Estimates, from a fitted model

Columns: ML-estimated bandgap [eV]; ML-estimated enthalpy of formation from the elements [eV/atom]; ML-estimated shear modulus [GPa]
ZnLa$_6$Ca$_3$S$_{13}$, 2.83 -2.3 32.9
ScPSe$_4$, 1.56 -0.9 15.3
BiCuClO$_2$, 1.67 -1.1 26.8
Cd$_{0.5}$Hg$_{0.5}$Te, 0.38 -0.32 14.3
Ru$_4$Al$_2$O$_{11}$, 0.46 -1.7 98
Ga$_{1.01}$Cu$_{0.82}$S$_{2.18}$, 2.08 -0.75 32.2
Se$_{0.76}$S$_{0.24}$, 1.96 -0.01 9.4
orthorhombic GdRbGeS$_4$ (No. 19), 3.36 -1.5 14.6
Ge$_{0.28}$Te$_{0.72}$O, 2.65 -1.1 23.7
cubic BaAsNO$_2$ (No. 221), 3.61 -1.7 30.0
EuLi$_2$SiS$_4$, 2.68 -1.6 25.5
Sn$_{0.93}$Ni$_{0.07}$S$_2$, 1.88 -0.50 21.9
CuGa$_{0.74}$In$_{0.26}$Se$_2$, 1.44 -0.56 27.2
Ge$_2$As$_2$S$_4$Se, 2.07 -0.28 12.6
MgH$_2$WO$_5$, 4.56 -2.0 32.3
Pb$_{0.7}$Sr$_{0.3}$Se, 1.11 -1.0 25.9
Zn2SeO4, 4.32 -1.4 22.6
tetragonal SnFeAg$_2$Se$_4$ (No. 121), 1.03 -0.31 14.8
FeSbBrO$_2$, 2.16 -1.3 18.8
Cd$_{0.85}$Cu$_{0.15}$PH$_{15}$O$_{11}$, 4.43 -1.2 12.2
FeSbTe$_3$O$_9$, 2.61 -1.3 30.0
Zn$_{0.9}$Ga$_{0.1}$P$_{0.06}$S$_{0.94}$, 3.11 -1.0 33.3
NdAlSeO, 1.67 -2.3 39.2
Y0.995Eu0.005VO4, 3.81 -3.2 52